Estimated by a model fitted to DFT

At the ML-predicted HSE06 level, a nickel–scandium defect pair (Ni$_\text{i}$–Sc$_\text{Hf}$) in HfO$_2$ (Pca2$_1$, No. 29) (remark: shallow levels aren't counted) shows a (2+/1+) charge transition level above the VBM of 1.42 eV.
According to estimated HSE06, migration of the indium interstitial in 4H-SiC (P6$_3$mc, No. 186) (singly positive) has a migration barrier of 1.76 eV.
At the ML-predicted HSE06 level, a sulfur–hafnium defect pair (SO–HfAl) in α-Al$_2$O$_3$ (R$\bar{3}$c, No. 167) (remark: shallow levels aren't counted) shows a (5+/3+) charge transition level above the VBM of 0.2 eV.
According to estimated HSE06, As on N's site next to Sc on Al's site in wurtzite AlN (P63mc) (remark: shallow levels aren't counted) has a (1+/0) charge transition level above the VBM of 1.46 eV.